Estimates from a network trained on simulations (not first-principles results):

With ML-r²SCAN + SOC, we obtain for Al2RaO4 [P6322, #182] a r2SCAN gap with SOC of 4.30 eV.
Calculations on ScY7O12 [Cmmm, #65] with ML-r²SCAN + SOC yield a r2SCAN gap with SOC of 4.45 eV.
With ML-r²SCAN + SOC, we obtain for Ba6TiO8 [C222] a r2SCAN gap with SOC of 2.81 eV.
Calculations on BaPr2Ge2O8 [C2/c] with ML-r²SCAN + SOC (remark: 4f levels left out) yield a r2SCAN gap with SOC of 4.75 eV.
With ML-r²SCAN + SOC, we obtain for O26H32N2 [P-1, #2] a r2SCAN gap with SOC of 2.83 eV.
Calculations on Ga31InO48 [P1, #1] with ML-r²SCAN + SOC yield a r2SCAN gap with SOC of 2.98 eV.
Calculations on GaZn2SbO6 [R3, #146] with ML-r²SCAN + SOC yield a r2SCAN gap with SOC of 2.23 eV.
Calculations on VHgLiO4 [C2, #5] with ML-r²SCAN + SOC yield a r2SCAN gap with SOC of 2.76 eV.